Estimated by a model fitted to DFT

[ML-r2SCAN+rVV10] cubic BaNbO3 (110)/cubic ScAl3 (111) interface: work of separation per unit area = 1.49 J m-2
[ML-r2SCAN+rVV10] cubic C (110)/rhombohedral BaTiF6 (10-10) interface: work of separation per unit area = 0.29 J m-2
[ML-r2SCAN+rVV10] tetragonal Zr5Te4 (100)/cubic C (110) interface (remark: this method failed a lab check: work of separation): work of separation per unit area = 2.08 J m-2
[ML-r2SCAN+rVV10] trigonal TiSe2 (0001)/hexagonal TaSi2 (0001) interface: work of separation per unit area = 1.04 J m-2